Surrogate-model predictions

Crystal, Theory, Remark, Work of separation [J/m²]
Co2AlSi2(0001) grown on BAs(110), estimated r2SCAN+rVV10, this method failed a lab check: work of separation, 1.64
Cd(0001) on SiO2(111) (α-cristobalite structure), estimated r2SCAN+rVV10, this method failed a lab check: a work of adhesion's change between two substrates, 0.38
P63mc AlN(0001)A on P21/c Ba2TiO4(010), estimated r2SCAN+rVV10, -, 1.52
YIr2(111) grown on Y2SiO5(11-1), estimated r2SCAN+rVV10, this method failed a lab check: work of separation, 1.73
Ru(0001) on a β-gallia-structured Al2O3(100) substrate, estimated r2SCAN+rVV10, this method failed a lab check: a work of adhesion's change between two substrates, 0.8
monoclinic ZrO2(110) grown on Na2HgO2(001), estimated r2SCAN+rVV10, -, 1.01
Co2MnGa(110) grown on Ba2ZnAs2(010), estimated r2SCAN+rVV10, this method failed a lab check: work of separation, 1.27
Y(0001) on a ScB2(10−11) substrate, estimated r2SCAN+rVV10, "this method has passed no lab check, and failed one on pairs that react", 2.68
Co2MnAl(110) grown on SnO2(110), estimated r2SCAN+rVV10, this method failed a lab check: work of separation, 2.05
Ca(111) on Al-ended AlB2(0001) (aluminium diboride structure), estimated r2SCAN+rVV10, "this method has passed no lab check, and failed one on pairs that react", 1.53
rhombohedral GeTe(11-20) grown on CsAu(110), estimated r2SCAN+rVV10, -, 0.63
rhombohedral Al2O3(0001) grown on Li2Te(111), estimated r2SCAN+rVV10, -, 1.99
BiPO4(0001) grown on Rb2TeCl6(111), estimated r2SCAN+rVV10, -, 0.36
W5Si3(100) grown on OsSi(100), estimated r2SCAN+rVV10, this method failed a lab check: work of separation, 4.08
MgAl2Se4(0001) grown on MgGeP2(110), estimated r2SCAN+rVV10, -, 0.19
ScAl3(111) grown on PdCoO2(0001), estimated r2SCAN+rVV10, -, 5.73